Throughout this document, values are a machine-learned model's estimates of what the named functional would produce, not calculations or measurements. Some random noise has been added.

Going by ML-predicted HSE06 hybrid DFT, the pair binding energy (neutral pair from neutral constituents, > 0 is attractive) for F on N's site next to interstitial Ag in BN (F-43m) should be about 2.9 eV.
With the ML-predicted HSE06 hybrid DFT functional, the pairing energy for neutral defects (energy released on pairing) for a Br dopant on a Te site neighboring a Zn self-interstitial (Br_Te–Zn_i) in cubic ZnTe works out to 0.3 eV.
Our ML-predicted HSE06 hybrid DFT estimate of the Eb for neutral defects (positive if bound) for a complex of a phosphorus-on-carbon substitution and an antimony-on-carbon substitution in 4H-silicon carbide is 0.5 eV.
The short answer is that the ML-predicted HSE06 hybrid DFT pair binding energy for the silver adatom and antimony on the Mo sublattice side by side in single-layer MoSe2 (remark: all defects neutral) is 2.0 eV.
The binding energy Eb (neutral pair from neutral constituents, positive if bound) that ML-predicted HSE06 hybrid DFT assigns to tellurium replacing phosphorus adjacent to nitrogen replacing phosphorus in zinc blende InP (#216) is about 0.77 eV.
Evaluating the complex binding energy (energy cost of separating the pair) for neutral pair from neutral constituents for Co on Sc's site next to Ge on Sc's site in cubic Sc2O3 (Ia-3) with ML-predicted HSE06 hybrid DFT gives about 0.2 eV.
Within the ML-predicted HSE06 hybrid DFT approximation, the Eb (positive = bound) for neutral pair from neutral constituents for the Sb_S-C_Mo complex in 2H-MoS₂ takes the value 1.3 eV.
As for one bismuth atom in place of a host Se atom as a nearest neighbour of carbon occupying one Se site in single-layer MoSe2, the neutral complex binding energy with ML-predicted HSE06 hybrid DFT comes out at 0.8 eV.
Result for a complex of a missing O atom and In replacing N in disilicon dinitride oxide (No. 36), ML-predicted HSE06 hybrid DFT level, binding energy for neutral defects (energy released on pairing): about 2.8 eV.
With the ML-predicted HSE06 hybrid DFT functional, the defect-pair binding energy for one ruthenium atom adsorbed on the sheet in the first coordination shell of a single boron adatom in single-layer MoSe2 (remark: all defects neutral) works out to 0.8 eV.
In this work, the association energy (neutral defects, energy cost of separating the pair) for Au on Hf's site next to P on O's site in HfZrO4 (Pc, an ordered alloy) at the ML-predicted HSE06 hybrid DFT level is 2.8 eV.
The ML-predicted HSE06 hybrid DFT prediction for the binding energy (positive if they attract) (between neutral defects) of a vacancy–strontium defect pair (Va_{O}–Sr_{Zr}) in ordered Hf0.5Zr0.5O2 (Pc, ordered alloy phase) is 6.3 eV.
We consider the (Si_In–Taᵢ) defect complex in InP (indium phosphide), for which the ML-predicted HSE06 hybrid DFT complex binding energy for neutral pair from neutral constituents (energy cost of separating the pair) is about 0.1 eV.
At the ML-predicted HSE06 hybrid DFT level, the complex binding energy (neutral defects, positive if bound) for the W_i-H_i associate in cuprite Cu2O is 1.81 eV.
The value we adopt for the ML-predicted HSE06 hybrid DFT neutral-state binding energy of the nearest-neighbour configuration of a single bromine atom replacing S and substitutional beryllium on the Mo site in single-layer MoS2 is about 2.65 eV.
For a defect pair of a molybdenum substitutional on tungsten and a bismuth substitutional on sulfur (Mo_{W}–Bi_{S}) in 2H-WS₂ (P6₃/mmc), we find the ML-predicted HSE06 hybrid DFT E_bind for neutral defects (positive if bound) to be 0.18 eV.
